NbCo2B4 (Immm) | ML-r²SCAN | shear modulus 210 GPa
Sr3Ga3Pd8 (Immm) | ML-r²SCAN | formation energy -0.7 eV per atom
a-HfO2 with a Hf3V metal gate | ML-r²SCAN (remark: a learned potential made the glass; this method failed a lab check) | effective work function 3.5 eV
In3GaO6 (Ia-3), C on O's site | ML-HSE06 (remark: further charges may be stable) | transition level above valence band (0/-1) 2.6 eV
ZrTi2 (Fd-3m), (111) surface | ML-r²SCAN | surface energy 2.0 J/m²
Pt3Te4 on Si(001) | ML-r2SCAN with HSE06 band edges (remark: this method failed a lab check) | electron barrier 0.7 eV
Sc3Al2V2In4Au2 (I-4m2) | ML-r²SCAN | formation energy -0.5 eV per atom
KInP2S7 (C2) | ML-r2SCAN+rVV10 | mean lattice thermal conductivity with one isotope of each element at 300 K by the Boltzmann equation in r2SCAN 0.6 W/(m K)